Machine-learning estimates, not calculations

{"compound": "SiC", "space_group": "F-43m", "system": "Na hopping via vacancies, 3C, on C's site, paired with a vacancy of C, charge +1", "method": "estimated HSE06", "rate-limiting migration barrier [eV]": 5.28}